Surrogate-model predictions

1. sulvanite-type Cu3VSe4(110)/cubic KHgF3(110) interface: surrogate r2SCAN+rVV10 work of separation W_sep 0.68 J m-2